Machine-learning estimates, not calculations

Crystal; Space group; System; Functional; Remark; Result
wurtzite AlN; P63mc, hexagonal; O(N)–Sb(Al) center; ML-estimated HSE06; shallow levels aren't counted; transition level above valence band (+3/+1) 2.19 eV
diamond cubic Si; Fd-3m; Pd on Si's site next to a vacancy of Si; estimated HSE06; -; binding energy (positive if they attract) (Pd_Si(-1) + v_Si(-1) → Pd_Si–v_Si(-2)) 3.11 eV
monoclinic HfO2; P21/c, monoclinic; diffusion of the As(O)-V(O) complex, singly negative; ML-HSE06; -; migration barrier 3.35 eV
SiC; P63mc; Bi migration by the interstitial mechanism, 4H, charge +3; ML-estimated r²SCAN; -; migration barrier 3.22 eV
c-In2O3; -; C(O)–Co(i) center; surrogate HSE06; shallow levels aren't counted; transition level above valence band (+6/+5) 1.05 eV
quartz (O2Si); P3221, trigonal; Ag(Si)–Se(O) center; estimated HSE06; -; binding energy (positive if they attract) (Fermi level at the conduction band's bottom) 1.05 eV
zincblende TeZn; F-43m, cubic; diffusion of the Br(Te)-V(Te) complex, triply positive; estimated r²SCAN; -; migration barrier 1.39 eV
θ-Al2O3; C2/m, monoclinic; migration of the F interstitial, singly positive; surrogate HSE06; -; migration barrier 1.9 eV
α-GaN; -; Ag(Ga)–O(i) center; surrogate HSE06; shallow levels aren't counted; transition level above valence band (+1/0) 0.39 eV
monoclinic HfO4Zr; Pc, monoclinic; V(Zr)–Fe(i) center, an ordered alloy; estimated HSE06; shallow levels aren't counted; transition level above valence band (+1/0) 1.51 eV
beta-N4Si3; -; Se(N)–Zn(Si) center; ML-estimated HSE06; shallow levels aren't counted; transition level above valence band (0/-1) 1.01 eV
tetragonal rutile O2Sn; -; Se(O)–Y(Sn) center; estimated HSE06; -; binding energy (positive if they attract) (Fermi level at the valence band's top) 2.69 eV
bromellite (BeO); -; Ge(Be)–Sc(Be) center; ML-predicted HSE06; shallow levels aren't counted; transition level above valence band (-2/-3) 8.74 eV
zircon (O4SiZr); -; C(O)–F(O) center; estimated HSE06; shallow levels aren't counted; transition level above valence band (+5/+3) 1.99 eV
alpha-OSn; P4/nmm, tetragonal; Cu(Sn)–F(O) center; ML-predicted HSE06; -; binding energy (positive if they attract) (Cu_Sn(-1) + F_O(+1) → Cu_Sn–F_O(0)) 0.51 eV
Ga2O3; C2/m; Pd migration by the interstitial mechanism, β-phase, charge 0; ML-estimated r²SCAN; -; migration barrier 0.31 eV